Machine-learning estimates for known or invented materials (not calculations).

Compound  Symmetry  Case  Method  Remark  Ionization potential [eV]
Cs3Tb3Se4S2  Amm2  (001) surface  ML-DFT (r2SCAN)  4f levels left out  1.88
Ba3ScN3  Cmce  (010) surface  ML-DFT (r2SCAN)  -  1.75
Be2GaPN4  Pc, #7  (010) facet  ML-r2SCAN+rVV10  -  6.14
gadolinium tungstate  P2_13, #198  (100) facet  ML-DFT (r2SCAN)  -  8.08
TiSn7O16  Immm, #71  (010) facet  ML-DFT (r2SCAN)  -  7.71
Ag2MgTiS4  I-42m, #121  (001) facet  ML-DFT (r2SCAN)  -  5.93
BeSiO4  I41md  (100) surface  ML-r2SCAN+U+rVV10  -  7.65
LiPbRhO4  P4322  (001) surface  ML-r2SCAN+rVV10  -  5.11
K2Ba5Sr3W5O25  R3  (2-1-16) surface  ML-r2SCAN+rVV10  -  5.07
LaCo2Sn3HS4  Cc  (010) surface  ML-r2SCAN+D4  -  4.71
SiO(SeO3)  P21/c  (001) surface  ML-DFT (r2SCAN)  -  7.06
Na3AlCuSb3P2S12  R3, #146  (10-17) facet  ML-DFT (r2SCAN)  -  5.19
GeBi2P2O7  C2/m, #12  (110) facet  ML-DFT (r2SCAN)  -  5.89
vanadyl arsenate  P4/n, #85  (001) facet  ML-r2SCAN+rVV10  -  8.89
CsLuBeSe3  Cmcm, #63  (131) facet  ML-r2SCAN+rVV10  -  5.04
ordered MgTe0.75S0.25  Cc, #9  (11-1) facet  ML-DFT (r2SCAN)  -  6.09